Within ML-r2SCAN+D3, a-As17Sb16Te67 (remark: a learned potential made the glass) is found to have a predicted bandgap without tail states of 0.90 eV. a-Ga7Mg14Te79 was studied in ML-r2SCAN+D3 (remark: a learned potential made the glass), where its predicted bandgap without tail states equals 1.09 eV. amorphous Si14Se86 was studied in ML-HSE06 hybrid DFT (remark: a learned potential made the glass), where its predicted bandgap without tail states equals 2.42 eV. amorphous Si82Sr18 oxide was studied in ML-r2SCAN meta-GGA (remark: a learned potential made the glass), where its predicted energy gap including band tails equals 4.36 eV. a-SiMgOxNy (Si:Mg = 84:16, O:N = 79:21) was studied in ML-r2SCAN meta-GGA (remark: a learned potential made the glass), where its predicted energy gap including band tails equals 3.76 eV. Within ML-r2SCAN meta-GGA, amorphous Al67Si33 oxynitride with 15% N (remark: a learned potential made the glass) is found to have a predicted energy gap including band tails of 3.60 eV. amorphous Si32Sb8Te60 was studied in ML-HSE06 hybrid DFT (remark: a learned potential made the glass), where its predicted bandgap without tail states equals 1.73 eV. Within ML-r2SCAN meta-GGA, a-SiMgOxNy (Si:Mg = 77:23, O:N = 92:8) (remark: a learned potential made the glass) is found to have a predicted energy gap including band tails of 3.93 eV.